Estimated by a model fitted to DFT

Calculations on the Mg_B–Cd_B complex in zincblende BN with surrogate HSE06 yield a binding energy (positive if they attract) (Cd_B(0) + Mg_B(0) → Cd_B–Mg_B(0)) of 0.91 eV.
Calculations on the Sn_Si–Na_Si complex in α-quartz SiO2 (No. 154) with surrogate HSE06 yield a binding energy (positive if they attract) (Na_Si(-2) + Sn_Si(0) → Na_Si–Sn_Si(-2)) of 0.45 eV.
Calculations on the Mn_i–P_Ge complex in Ge with ML-predicted HSE06 yield a binding energy (positive if they attract) (Fermi level at the valence band's top) of -0.41 eV.
Calculations on the Sn_Ga–P_N complex in GaN with ML-predicted HSE06 yield a binding energy (positive if they attract) (P_N(0) + Sn_Ga(+1) → P_N–Sn_Ga(+1)) of -0.06 eV.
Calculations on the Y_Si–Pd_C complex in zincblende SiC with estimated HSE06 yield a binding energy (positive if they attract) (Pd_C(+2) + Y_Si(+1) → Pd_C–Y_Si(+3)) of 2.13 eV.
Calculations on the N_i–Fe_Al complex in α-Al2O3 (No. 167) with surrogate HSE06 yield a binding energy (positive if they attract) (Fe_Al(0) + N_i(+1) → Fe_Al–N_i(+1)) of 0.58 eV.
With ML-predicted HSE06, we obtain for Ba on Si's site next to interstitial Cu in Si2N2O (Cmc21) a binding energy (positive if they attract) (Ba_Si(0) + Cu_i(+1) → Ba_Si–Cu_i(+1)) of 1.43 eV.
Calculations on F on O's site next to La on Hf's site in monoclinic HfO2 (P21/c) with ML-predicted HSE06 yield a binding energy (positive if they attract) (Fermi level at the host's own trapped hole's level) of 0.08 eV.
Calculations on Cl on P's site next to F on P's site in zinc-blende InP (F-43m) with ML-estimated HSE06 yield a binding energy (positive if they attract) (Cl_P(+2) + F_P(+2) → Cl_P–F_P(+4)) of -0.79 eV.
With ML-estimated HSE06, we obtain for the Nb_Y–As_O complex in cubic Y2O3 (No. 206) a binding energy (positive if they attract) (between neutral defects) of 2.63 eV.
With surrogate HSE06, we obtain for the Li_i–Te_Si complex in Si a binding energy (positive if they attract) (Te_Si(+2) + Li_i(+1) → Te_Si–Li_i(+3)) of -0.74 eV.
Calculations on the Sc_C–O_C complex in diamond (C) with ML-predicted HSE06 yield a binding energy (positive if they attract) (O_C(-1) + Sc_C(-1) → O_C–Sc_C(-2)) of 3.66 eV.
Calculations on the v_Sn–P_O complex in tetragonal SnO with ML-HSE06 yield a binding energy (positive if they attract) (P_O(-1) + v_Sn(-2) + h⁺ → P_O–v_Sn(-2)) of 0.74 eV.
Calculations on Ga on Ti's site next to P on Ti's site in anatase TiO2 (I41/amd) with surrogate HSE06 yield a binding energy (positive if they attract) (Ga_Ti(0) + P_Ti(+1) → Ga_Ti–P_Ti(+1)) of 0.32 eV.
With surrogate HSE06, we obtain for the Pd_Si–C_Si complex in zincblende SiGe (No. 216) (long-range-ordered alloy) a binding energy (positive if they attract) (Fermi level at the conduction band's bottom) of 0.15 eV.
With ML-estimated HSE06, we obtain for the Cl_i–O_F complex in α-CaF2 a binding energy (positive if they attract) (between neutral defects) of 1.14 eV.
Calculations on the Li_Hf–Ge_Hf complex in HfZrO4 (No. 7) (long-range-ordered alloy) with ML-predicted HSE06 yield a binding energy (positive if they attract) (Ge_Hf(0) + Li_Hf(-1) → Ge_Hf–Li_Hf(-1)) of 0.82 eV.
With ML-estimated HSE06, we obtain for Nb on In's site next to Y on Ga's site in InGaZnO4 (P2/m) (an ordered alloy) a binding energy (positive if they attract) (Fermi level at mid-gap) of 0.17 eV.
Calculations on the Ni_i–Te_As complex in CuAu-type InGaAs2 (long-range-ordered alloy) with surrogate HSE06 yield a binding energy (positive if they attract) (Te_As(+1) + Ni_i(0) → Te_As–Ni_i(+1)) of 0.07 eV.
With estimated HSE06, we obtain for the Ti_Ga–Te_As complex in GaAs a binding energy (positive if they attract) (Fermi level at mid-gap) of 0.15 eV.
Calculations on the Te_N–S_N complex in β-Si3N4 with ML-predicted HSE06 yield a binding energy (positive if they attract) (Fermi level at mid-gap) of -0.34 eV.
Calculations on Ag on Sn's site next to Mn on Sn's site in rutile SnO2 (P42/mnm) with ML-HSE06 yield a binding energy (positive if they attract) (Ag_Sn(0) + Mn_Sn(+1) → Ag_Sn–Mn_Sn(+1)) of 1.11 eV.
With ML-estimated HSE06, we obtain for the In_Ga–Al_Ga complex in GaSb a binding energy (positive if they attract) (Al_Ga(0) + In_Ga(0) → Al_Ga–In_Ga(0)) of -0.01 eV.
With estimated HSE06, we obtain for the Li_i–Si_Zn complex in ZnO a binding energy (positive if they attract) (Fermi level at the conduction band's bottom) of -1.03 eV.
With ML-predicted HSE06, we obtain for the W_In–W_In complex in bixbyite In2O3 a binding energy (positive if they attract) (Fermi level at mid-gap) of -2.49 eV.
Calculations on Sc on Mg's site next to Zr on Mg's site in MgO (Fm-3m) with ML-estimated HSE06 yield a binding energy (positive if they attract) (Sc_Mg(+1) + Zr_Mg(+1) → Sc_Mg–Zr_Mg(+2)) of -0.33 eV.
With ML-HSE06, we obtain for Ca on W's site next to interstitial F in 2H-WSe2 (P63/mmc) a binding energy (positive if they attract) (Ca_W(0) + F_i(-1) + h⁺ → Ca_W–F_i(0)) of 1.08 eV.
Calculations on interstitial Li next to interstitial Na in beta-Ga2O3 (C2/m) with estimated HSE06 yield a binding energy (positive if they attract) (Li_i(+1) + Na_i(+1) → Li_i–Na_i(+2)) of -0.19 eV.
Calculations on the Co_i–I_S complex in tungstenite (WS2) (No. 194) with ML-HSE06 yield a binding energy (positive if they attract) (I_S(+1) + Co_i(0) + e⁻ → I_S–Co_i(0)) of -0.09 eV.
Calculations on the S_O–Cd_Ge complex in rutile GeO2 (No. 136) with ML-HSE06 yield a binding energy (positive if they attract) (Cd_Ge(0) + S_O(0) → Cd_Ge–S_O(0)) of 2.08 eV.
Calculations on the Ti_Be–Na_Be complex in bromellite (BeO) with estimated HSE06 yield a binding energy (positive if they attract) (Fermi level at the valence band's top) of 0 eV.
With surrogate HSE06, we obtain for the N_O–In_Ti complex in tetragonal SrTiO3 (No. 140) a binding energy (positive if they attract) (between neutral defects) of 1.22 eV.